Ru(101̄1)–PtS₂ monolayer interface by ML-r²SCAN+rVV10 with HSE06 band edges (remark: this method failed a lab check) -> n-type barrier height 1.4 eV
C₄H₉N₄Sb (space group P1̄) by ML-r²SCAN+rVV10 -> effective mass of electrons 2.5 m_e
TiMo (space group P-6m2), (0001) surface by ML-r2SCAN -> γ_surf 2.6 J/m²
Fm3̄m MgO(100)/R3̄m RbTmS₂(101̄1) interface by ML-r²SCAN+rVV10 with HSE06 band edges (remark: 4f levels left out) -> valence-band offset (MgO minus RbTmS₂) -0.3 eV
PdGeO3 (space group R-3), (0001) surface, from the bulk band edges by ML-HSE06 -> ionization energy 5.8 eV
interface of Ba₀.₅Ca₀.₅TiO₃ with Sr₀.₅Ca₀.₅Sn₀.₇₅Ge₀.₂₅O₃ grown on KTaO₃(001) by an ML model of a dielectric-dependent hybrid+SOC (remark: this method failed a lab check) -> valence-band offset (Ba₀.₅Ca₀.₅TiO₃ minus Sr₀.₅Ca₀.₅Sn₀.₇₅Ge₀.₂₅O₃) 0.8 eV
AlGaAs₂(001) with a TaPt₃ overlayer by ML-r2SCAN -> interface energy 0.8 J/m²
Y₂BiAl₆Sn₄ (112̄6) (space group R3̄m) by ML-r2SCAN -> γ_surf 0.7 J/m²
interface of In₀.₀₆₂₅Ga₀.₉₃₇₅As₀.₁₈₇₅P₀.₈₁₂₅ with Al₀.₅Ga₀.₅As grown on In₀.₉₃₇₅Ga₀.₀₆₂₅P(110) by ML-HSE06+SOC (remark: this method failed a lab check) -> valence-band offset (In₀.₀₆₂₅Ga₀.₉₃₇₅As₀.₁₈₇₅P₀.₈₁₂₅ minus Al₀.₅Ga₀.₅As) 0.1 eV
P solute in Al at 400 K by ML-r2SCAN -> Gibbs free energy of grain boundary segregation -0.6 eV
gallium (space group I4₁/amd), Cu at infinite dilution by ML-r2SCAN -> enthalpy of solution from the pure element 0.2 eV
MgAl₂SiP₄ (001) (space group I4̄) by ML-r²SCAN+rVV10 -> γ_surf 1.4 J/m²